Surrogate-model predictions

surrogate r²SCAN+rVV10 predicts that GeAsSe(001)/AgYTe₂(001) has a work of separation of 0.31 J m⁻².

surrogate r²SCAN+rVV10 gives Fm-3m YP(100) on Fddd TiSi2(001) a work of separation of 1.75 J m⁻².

surrogate r²SCAN+rVV10 predicts that the Hf-terminated SrHfO₃(010)/Be(0001) interface (remark: this method failed a lab check: a work of adhesion's change between two substrates) has a work of separation of 1.17 J m⁻².

surrogate r²SCAN+rVV10 gives PdGe(111)/CaO(100) (remark: this method failed a lab check: work of separation) a work of separation of 1.02 J m⁻².

surrogate r²SCAN+rVV10 predicts that Bi(011̄2)/RhSi(100) has a work of separation of 1.51 J m⁻².

surrogate r²SCAN+rVV10 predicts that C2/m TaAs2(20-1) on P63/mmc Lu(0001) has a work of separation of 3.47 J m⁻².

surrogate r²SCAN+rVV10 gives Nb₅Se₄(110)/Cr₃C₂(101) a work of separation of 2.16 J m⁻².

surrogate r²SCAN+rVV10 predicts that MgAl₂Se₄(0001)/Mg₂Si(111) has a work of separation of 0.29 J m⁻².

surrogate r²SCAN+rVV10 gives the TaB(101)/Sb(0001) interface (remark: this method has passed no lab check, and failed one on pairs that react) a work of separation of 1.55 J m⁻².

surrogate r²SCAN+rVV10 predicts that Na₂Te(110)/BaI₂(100) has a work of separation of 0.32 J m⁻².

surrogate r²SCAN+rVV10 predicts that Fd-3m ScNi2(111) on P63mc BeO(11-20) (remark: this method failed a lab check: work of separation) has a work of separation of 1.14 J m⁻².

surrogate r²SCAN+rVV10 predicts that HfRu(100)/Nb₄AlC₃(0001) has a work of separation of 5.06 J m⁻².

surrogate r²SCAN+rVV10 gives Hf₅Ge₃(101̄0)/Ag₂F(101̄0) a work of separation of 3.57 J m⁻².

surrogate r²SCAN+rVV10 predicts that ZnIn₂Te₄(100)/InAs(100) has a work of separation of 1.28 J m⁻².

surrogate r²SCAN+rVV10 predicts that R-3m RbTbS2(0001) on C2/m BiSe2(10-1) has a work of separation of 0.47 J m⁻².

surrogate r²SCAN+rVV10 gives LaZn(110)/Hf₃Te₂(001) a work of separation of 1.11 J m⁻².